{"formula": "amorphous SiO2/HfO2 with an oxide layer of 50% Ag and 50% Sr, at 10.9×10¹⁴ cations/cm²", "xc": "ML-r2SCAN meta-GGA", "remark": "a learned potential made the glass; this method failed a lab check; the HfO2 is largely crystalline", "threshold shift [V]": -1.169}
{"formula": "In16As15N", "sg": "I-43m", "case": "(100) facet", "xc": "ML-r2SCAN+rVV10", "surface energy [J/m2]": 0.86}
{"formula": "Ba7Ge", "sg": "P6_3/mmc", "xc": "ML-r2SCAN meta-GGA", "formation energy [eV/atom]": -0.17}
{"formula": "ScPd2Ga/Si (111)", "xc": "ML-r2SCAN meta-GGA", "interface energy [J/m²]": 0.19}